All values below are estimates from a machine-learned model of what the named method would give, not calculations or measurements. Some random noise has been added.

At the ML-r2SCAN level, the segregation energy (best interface site versus semiconductor bulk, negative values favour pile-up) for one Zn atom in place of a host Si atom at the interface of Si(111) with an overlayer of Y (remark: an idealized interface) is -1.92 eV.
With exchange and correlation described by ML-r2SCAN+rVV10, the work of adhesion (energy per area to part the interface into relaxed surfaces, leaving the impurity where the energy is lower) for an overlayer of Ag(001) on β-gallia-type Ga2O3(100) with S at a dose of 7.1e14 cm^-2 at the buried interface (remark: this method failed a lab check: a work of adhesion's change between two substrates) is about 0.38 J/m².
ML-r2SCAN+rVV10 puts the interfacial work of separation for the interface between NiAl(110) and N-ended ε-TaN-type TaN(11-21) containing 8.6 atoms of Al per square nanometre (remark: this method has passed no lab check, and failed one on pairs that react) at about 2.8 J/m2.
Question: For a single S adatom taken up by a vacancy on the Se sublattice in monolayer MoSe2, what is the binding energy (cost of moving the two defects far apart, all species neutral) in ML-HSE06? Answer: 4.9 eV.
For the nearest-neighbour configuration of the Li_Si substitutional defect and a vacancy left by a missing Si atom in β-Si3N4, the neutral-state binding energy expected from ML-HSE06 is 2.9 eV.
Note on one Ti atom in an interstitial position paired with substitutional Se on the As site at nearest-neighbour distance in AlAs (F-43m): binding energy (cost of moving the two defects far apart, all species neutral) with ML-HSE06 is 0.23 eV.
According to ML-HSE06, the neutral complex binding energy for the Pt-on-La substitution next to Cd occupying one La site in LaAlO3 equals about -0.19 eV.
If ML-HSE06 is used for the F interstitial bound to a monovacancy with three As substituted in its first shell in Si (Fd-3m), the resulting incremental binding energy (separate cluster and interstitial minus the combined complex, all neutral) is 2.4 eV.
With exchange and correlation described by ML-r2SCAN+rVV10, the impurity-modified work of separation for Mo-ended A15-type Mo3Si(001) covered first with Mg impurities at 1.3e15 cm⁻² and then with Au(111) (remark: this method has passed no lab check, and failed one on pairs that react) is about 2.5 J/m2.
In ML-r2SCAN+rVV10, the separation energy per unit area (after relaxation, impurity kept on the side that minimizes the energy) associated with Ir(111) on rhombohedral MoB2-type MoB2(10-14) with 2.9e14 atoms/cm² of N where the two meet (remark: this method has passed no lab check, and failed one on pairs that react) is about 3.5 J/m².
